Estimates, from a fitted model

The ML-estimated energy gap of VNdSe2O8 is on the order of 2.7 eV.
The ML-estimated energy gap of LaRbS3 is on the order of 2.1 eV.
The ML-estimated energy gap of K2.98Rb0.02ErSi2O7 is on the order of 5.3 eV.
The ML-estimated energy gap of Hg3O2I2 (Imma, #74) is on the order of 1.8 eV.
The ML-estimated energy gap of CsPbI1.83Br1.17 (Pnma, #62) is on the order of 2.0 eV.
The ML-estimated energy gap of Cs2LiScBr6 is on the order of 4.5 eV.
The ML-estimated energy gap of LiTb0.8Gd0.2Se2 is on the order of 2.4 eV.
The ML-estimated energy gap of InAs0.06Sb0.94 (F-43m) is on the order of 0.43 eV.